Estimates for ideal, clean interfaces

Fm-3m Pb(111) on P63/mmc Nb2AlC(0001) / ML-predicted r2SCAN+rVV10 / W<sub>sep</sub> 2.73 J/m2
Pm-3m FeCo(110)/I4/mmm Sr<sub>2</sub>TiO<sub>4</sub>(110) interface / ML-predicted r2SCAN+rVV10 (remark: this method failed a lab check: work of separation) / W<sub>sep</sub> 1.32 J/m2
P6<sub>3</sub>/mmc PtSb(10-10)/Cmc2<sub>1</sub> BaZnF<sub>4</sub>(010) interface / ML-predicted r2SCAN+rVV10 (remark: this method failed a lab check: work of separation) / W<sub>sep</sub> 0.29 J/m2
P4/nmm LaOCl(001)/I4/mmm Na<sub>2</sub>HgO<sub>2</sub>(001) interface / ML-predicted r2SCAN+rVV10 / W<sub>sep</sub> 0.21 J/m2
Im-3m Fe(110)/C2/m NbTe<sub>2</sub>(20-1) interface / ML-predicted r2SCAN+rVV10 / W<sub>sep</sub> 1.75 J/m2
Cmcm TiSi<sub>2</sub>(001)/P2<sub>1</sub>/m Zn<sub>3</sub>Mo<sub>2</sub>O<sub>9</sub>(101) interface / ML-predicted r2SCAN+rVV10 (remark: this method failed a lab check: work of separation) / W<sub>sep</sub> 0.93 J/m2
Imm2 Cu<sub>2</sub>SnTe<sub>3</sub>(010)/I4/mmm Ca<sub>2</sub>ZnN<sub>2</sub>(001) interface / ML-predicted r2SCAN+rVV10 (remark: this method failed a lab check: work of separation) / W<sub>sep</sub> 0.62 J/m2
I41/a SrWO4(112) on P63mc MgTe(10-10) / ML-predicted r2SCAN+rVV10 / W<sub>sep</sub> 0.9 J/m2
P6<sub>3</sub>/mmc Ru(0001)/Pm-3m ZrRu(100) interface / ML-predicted r2SCAN+rVV10 / W<sub>sep</sub> 4.69 J/m2
P6<sub>3</sub>/m Ba<sub>4</sub>Ta<sub>2</sub>O<sub>9</sub>(10-10)/R-3m CuInO<sub>2</sub>(11-20) interface / ML-predicted r2SCAN+rVV10 / W<sub>sep</sub> 0.77 J/m2
I4/mmm MoSi<sub>2</sub>(101)/Cmcm BaZnOS(110) interface / ML-predicted r2SCAN+rVV10 (remark: this method failed a lab check: work of separation) / W<sub>sep</sub> 2 J/m2
Immm Nb<sub>3</sub>B<sub>4</sub>(101)/R-3m Sb(01-15) interface / ML-predicted r2SCAN+rVV10 / W<sub>sep</sub> 2.36 J/m2
P6/mmm CoSn(10-10)/I4/mcm Ni<sub>2</sub>B(101) interface / ML-predicted r2SCAN+rVV10 / W<sub>sep</sub> 3.51 J/m2
Pnma BaCu2S2(001) on C2/c Y2SiO5(11-1) / ML-predicted r2SCAN+rVV10 / W<sub>sep</sub> 1.32 J/m2
P6<sub>3</sub>/mmc Mg(0001)/Pnma NdRhO<sub>3</sub>(100) interface / ML-predicted r2SCAN+rVV10 (remark: this method failed a lab check: work of separation) / W<sub>sep</sub> 3.11 J/m2
F-43m SiC(100)/F-43m TaRuSb(100) interface / ML-predicted r2SCAN+rVV10 / W<sub>sep</sub> 4.45 J/m2
Pm-3m PbTiO<sub>3</sub>(100)/C2/c NdB<sub>3</sub>O<sub>6</sub>(10-1) interface / ML-predicted r2SCAN+rVV10 / W<sub>sep</sub> 1.14 J/m2
I-42m Ag2BaGeS4(001) on Fm-3m CaSe(100) / ML-predicted r2SCAN+rVV10 / W<sub>sep</sub> 0.43 J/m2
Rh(111) on top of GeO<sub>2</sub>(101) (rutile type) / ML-predicted r2SCAN+rVV10 (remark: this method failed a lab check: a work of adhesion's change between two substrates) / W<sub>sep</sub> 1.68 J/m2
Pm-3m PdCu<sub>3</sub>(100)/Fm-3m Al(100) interface / ML-predicted r2SCAN+rVV10 / W<sub>sep</sub> 3.8 J/m2
P-31m InSiTe3(0001) on I-42d SiO2(110) / ML-predicted r2SCAN+rVV10 / W<sub>sep</sub> 0.56 J/m2
Fm-3m Pd(111)/Fd-3m Ca<sub>2</sub>Ta<sub>2</sub>O<sub>7</sub>(100) interface / ML-predicted r2SCAN+rVV10 (remark: this method failed a lab check: work of separation) / W<sub>sep</sub> 0.96 J/m2
Sc(0001) on top of anti-CdI2-structured Nb<sub>2</sub>C(01−12) / ML-predicted r2SCAN+rVV10 (remark: this method has passed no lab check, and failed one on pairs that react) / W<sub>sep</sub> 3.31 J/m2
Sr(111) on top of wurtzite-structured GaN(11−20) / ML-predicted r2SCAN+rVV10 (remark: this method failed its lab check) / W<sub>sep</sub> 1.7 J/m2